Machine-learning estimates, not calculations

Calculations on rock-salt TbN (100) covered by cubic TmAu (111) with surrogate r2SCAN+rVV10 (remark: this method failed a lab check: work of separation) yield a W_sep of 1.89 J m⁻².

With surrogate r2SCAN+rVV10, we obtain for Cmcm V2B3(010) on P4/nmm TaMoN(001) a W_sep of 5 J m⁻².

With surrogate r2SCAN+rVV10, we obtain for hexagonal ZnS (101̄0) [4H polytype] covered by orthorhombic Rb₂PtS₂ (011) a W_sep of 0.62 J m⁻².

With surrogate r2SCAN+rVV10, we obtain for tetragonal LaCuOS (102) covered by cubic NbC (100) (remark: this method failed a lab check: work of separation) a W_sep of 1.08 J m⁻².

Calculations on I4/mcm Mo2B(001) on Pnma SrNbO3(101) with surrogate r2SCAN+rVV10 yield a W_sep of 4.42 J m⁻².

Calculations on P-3m1 PtTe2(0001) on P63/mmc Ta2GaC(0001) with surrogate r2SCAN+rVV10 yield a W_sep of 2.16 J m⁻².

Calculations on tetragonal WO₃ (001) covered by α-Pt₂Si (112) with surrogate r2SCAN+rVV10 (remark: this method failed a lab check: work of separation) yield a W_sep of 0.71 J m⁻².

Calculations on cubic GaP (100) covered by perovskite PrScO₃ (101) with surrogate r2SCAN+rVV10 yield a W_sep of 1.66 J m⁻².

With surrogate r2SCAN+rVV10, we obtain for rutile RuO₂ (100) covered by hexagonal Ti₃Se₄ (101̄0) a W_sep of 2.14 J m⁻².

With surrogate r2SCAN+rVV10, we obtain for NiAs-type RhTe (101̄1) covered by orthorhombic W₂C (010) a W_sep of 3.78 J m⁻².

Calculations on cubic Xe (100) covered by orthorhombic ScGe (111) with surrogate r2SCAN+rVV10 (remark: this method failed a lab check: work of separation) yield a W_sep of 0.17 J m⁻².

With surrogate r2SCAN+rVV10, we obtain for L12 ThRh₃ (100) covered by α-Al (111) a W_sep of 5.47 J m⁻².

Calculations on Fm-3m Ag(100) on P-43m Cu3NbSe4(100) with surrogate r2SCAN+rVV10 (remark: this method failed a lab check: work of separation) yield a W_sep of 1.05 J m⁻².

Calculations on cubic Rb₂Se (110) covered by orthorhombic PbZrO₃ (100) with surrogate r2SCAN+rVV10 yield a W_sep of 0.8 J m⁻².

Calculations on cubic SrSe (100) covered by α-Ga (100) with surrogate r2SCAN+rVV10 (remark: this method failed a lab check: work of separation) yield a W_sep of 0.61 J m⁻².

Calculations on cubic LaSb (100) covered by tetragonal Ta₂B (101) with surrogate r2SCAN+rVV10 yield a W_sep of 2.19 J m⁻².